Rough figures, taken from calculations and perturbed at random

{"formula": "monoclinic HfO2", "sg": "P21/c", "case": "interstitial Cu and substitutional Sn on the Hf site on neighbouring sites", "xc": "approximate HSE06", "fixed-charge binding energy (q = +2) [eV]": -0.14}